Task: estimate the ML-r2SCAN+rVV10 with HSE06 band edges result for the MgS(100)/SnNb2O6(100) heterojunction.
Answer: valence band discontinuity ΔE_v (positive if higher in MgS) -0.04 eV

Task: estimate the ML-r2SCAN+rVV10 with HSE06 band edges result for P63/mmc MoTe2(0001) on Ibam Ba2ZnAs2(110).
Answer: valence band discontinuity ΔE_v (positive if higher in MoTe2) -0.85 eV

Q: What does ML-r2SCAN+rVV10 with HSE06 band edges give for the LiNbO3(11-20)/cubic C(110) heterojunction?
A: The valence band discontinuity ΔE_v (positive if higher in LiNbO3) is -2.37 eV.

Q: What does ML-r2SCAN+rVV10 with HSE06 band edges give for the ScNiBi(110)/cubic ZrO2(110) heterojunction?
A: The valence band discontinuity ΔE_v (positive if higher in ScNiBi) is 4.25 eV.

Q: What does ML-r2SCAN+rVV10 with HSE06 band edges give for the YInO3(10-10)/GaAs(100) heterojunction, fit 2?
A: The valence band discontinuity ΔE_v (positive if higher in YInO3) is -2.86 eV.

Task: estimate the ML-r2SCAN+rVV10 with HSE06 band edges result for Pmmm KAuO2(010) on P-1 In4Sn3O12(001).
Answer: valence band discontinuity ΔE_v (positive if higher in KAuO2) 1.56 eV

Task: estimate the ML-r2SCAN+rVV10 with HSE06 band edges result for the AlSb(110)/RuS2(100) heterojunction.
Answer: valence band discontinuity ΔE_v (positive if higher in AlSb) 1.03 eV

Task: estimate the ML-r2SCAN+rVV10 with HSE06 band edges result for the AlAs(110)/BaMg2As2(0001) heterojunction.
Answer: valence band discontinuity ΔE_v (positive if higher in AlAs) -0.11 eV

Task: estimate the ML-r2SCAN+rVV10 with HSE06 band edges result for Pa-3 RuSe2(100) on Fm-3m CsF(100).
Answer: valence band discontinuity ΔE_v (positive if higher in RuSe2) 1.38 eV

Task: estimate the ML-r2SCAN+rVV10 with HSE06 band edges result for the CuRhO2(01-12)/Ca3SiO(001) heterojunction.
Answer: valence band discontinuity ΔE_v (positive if higher in CuRhO2) -1.67 eV

Q: What does ML-r2SCAN+rVV10 with HSE06 band edges give for P4/nmm NaMgAs(001) on I-42d CaGeN2(100)?
A: The valence band discontinuity ΔE_v (positive if higher in NaMgAs) is 0.81 eV.

Task: estimate the ML-r2SCAN+rVV10 with HSE06 band edges result for the CdTe(110)/Li2O(111) heterojunction.
Answer: valence band discontinuity ΔE_v (positive if higher in CdTe) 0.22 eV

Task: estimate the ML-r2SCAN+rVV10 with HSE06 band edges result for the MgO(100)/GeSb2Te4(0001) heterojunction.
Answer: valence band discontinuity ΔE_v (positive if higher in MgO) -1.77 eV

Q: What does ML-r2SCAN+rVV10 with HSE06 band edges give for the Ge2Sb2Te5(0001)/Ba2OTe(001) heterojunction?
A: The valence band discontinuity ΔE_v (positive if higher in Ge2Sb2Te5) is 0.27 eV.

Task: estimate the ML-r2SCAN+rVV10 with HSE06 band edges result for R3c LiNbO3(11-20) on P42/mnm MgTa2O6(100).
Answer: valence band discontinuity ΔE_v (positive if higher in LiNbO3) -0.67 eV

Task: estimate the ML-r2SCAN+rVV10 with HSE06 band edges result for P42/mnm GeO2(110) on F-43m LiAlGe(110).
Answer: valence band discontinuity ΔE_v (positive if higher in GeO2) -3.49 eV